Estimated by a model fitted to DFT

Crystal & Theory & Separation work [J/m²] \\
\hline
cubic Ca(100) deposited on cubic AuZn(100) & ML-estimated r²SCAN+rVV10 & 2.61 \\